Estimates for ideal, clean interfaces

Within estimated r²SCAN+rVV10, Pm-3m MgPd(100) on Pn-3m SiC2N4(111) (remark: this method failed a lab check: work of separation) is found to have a work of separation of 1.34 J/m².
Within estimated r²SCAN+rVV10, cubic SiGe(110) with a rhombohedral ZnSnO3(11-20) overlayer is found to have a work of separation of 2.59 J/m².
P63/mmc AuSn(0001) on C2/m NbTe2(10-1) was studied in estimated r²SCAN+rVV10, where its work of separation equals 0.74 J/m².
Within estimated r²SCAN+rVV10, the Al(111)/LiYF4(112) interface (remark: this method failed a lab check: a work of adhesion's change between two substrates) is found to have a work of separation of 0.37 J/m².
Within estimated r²SCAN+rVV10, rhombohedral NaHF2(01-12) with a hexagonal AlN(10-10) overlayer is found to have a work of separation of 1.6 J/m².
Within estimated r²SCAN+rVV10, rhombohedral SrZrN2(10-14) with an orthorhombic Al2TiO5(010) overlayer is found to have a work of separation of 1.25 J/m².
Within estimated r²SCAN+rVV10, cubic SrHg(111) with an antifluorite Ir2P(110) overlayer is found to have a work of separation of 2.23 J/m².
tetragonal Ga2Te5(121) with a tetragonal AgAlS2(101) overlayer was studied in estimated r²SCAN+rVV10, where its work of separation equals 0.62 J/m².
F-43m AlP(110) on Fd-3m Ag2MoO4(110) was studied in estimated r²SCAN+rVV10, where its work of separation equals 1.57 J/m².
MoSi2-type OsAl2(001) with a tetragonal SnO2(100) overlayer was studied in estimated r²SCAN+rVV10, where its work of separation equals 3.05 J/m².
Within estimated r²SCAN+rVV10, wurtz-stannite Cu2MgSiSe4(010) with an orthorhombic NiGe(011) overlayer (remark: this method failed a lab check: work of separation) is found to have a work of separation of 0.72 J/m².
3C-Ag(111) with a rhombohedral NiS(10-11) overlayer was studied in estimated r²SCAN+rVV10, where its work of separation equals 1.29 J/m².
Within estimated r²SCAN+rVV10, the Ba(110)/MgCO3(10−14) interface (remark: this method failed a lab check: a work of adhesion's change between two substrates) is found to have a work of separation of 0.69 J/m².
tetragonal NbPd3(112) with a cubic YZn(110) overlayer was studied in estimated r²SCAN+rVV10, where its work of separation equals 3.33 J/m².
Within estimated r²SCAN+rVV10, body-centered cubic Nb(110) with a cubic LaNi2(110) overlayer is found to have a work of separation of 3.33 J/m².
Within estimated r²SCAN+rVV10, β-Ta2N(0001) with an orthorhombic CaAg(010) overlayer is found to have a work of separation of 2.29 J/m².
Y(0001) on YAlO3(100) (orthorhombic perovskite structure) was studied in estimated r²SCAN+rVV10 (remark: this method failed a lab check: a work of adhesion's change between two substrates), where its work of separation equals 2.02 J/m².
Within estimated r²SCAN+rVV10, tetragonal BaS3(101) with a triclinic HfZrO4(101) [baddeleyite (-101)] overlayer is found to have a work of separation of 0.71 J/m².
hexagonal NbAu2(10-10) with a MgCu2-type ScNi2(111) overlayer was studied in estimated r²SCAN+rVV10, where its work of separation equals 4.54 J/m².
L12 PaIr3(110) with a NaCl-type InTe(100) overlayer was studied in estimated r²SCAN+rVV10, where its work of separation equals 2.56 J/m².
Within estimated r²SCAN+rVV10, the AgMg(110)/PdCoO2(01−12) interface (remark: this method has passed no lab check, and failed one on pairs that react) is found to have a work of separation of 2.05 J/m².
Cmcm Fe3Al2Si4(001) on P-62m CaAgAs(10-10) was studied in estimated r²SCAN+rVV10 (remark: this method failed a lab check: work of separation), where its work of separation equals 2.21 J/m².
hexagonal WC(11-20) with a 3C-Ag(110) overlayer was studied in estimated r²SCAN+rVV10, where its work of separation equals 2.35 J/m².
Within estimated r²SCAN+rVV10, cubic LaNi2(111) with a tetragonal TaO2(100) overlayer is found to have a work of separation of 1.83 J/m².
orthorhombic CoB(210) with a hexagonal WN(10-12) overlayer was studied in estimated r²SCAN+rVV10, where its work of separation equals 4.93 J/m².
Within estimated r²SCAN+rVV10, cubic ZnTe(100) with a rhombohedral Ga2O3(0001) overlayer is found to have a work of separation of 0.78 J/m².
Within estimated r²SCAN+rVV10, rhombohedral AgScO2(01-12) with a CsCl-type TiRe(111) overlayer (remark: this method failed a lab check: work of separation) is found to have a work of separation of 2.39 J/m².
P63/mmc Dy(0001) on Ibam Ti6Ge5(010) was studied in estimated r²SCAN+rVV10, where its work of separation equals 2.86 J/m².
Within estimated r²SCAN+rVV10, trigonal SnSe2(0001) with a rhombohedral InF3(0001) overlayer is found to have a work of separation of 0.21 J/m².
cubic Laves phase YRh2(110) with a cubic CoSi(110) overlayer was studied in estimated r²SCAN+rVV10, where its work of separation equals 3.89 J/m².
Within estimated r²SCAN+rVV10, cubic AgBr(100) with a cubic Cu3NbSe4(100) overlayer is found to have a work of separation of 0.78 J/m².
cubic YH2(110) with a tetragonal ZrSiS(001) overlayer was studied in estimated r²SCAN+rVV10, where its work of separation equals 1.62 J/m².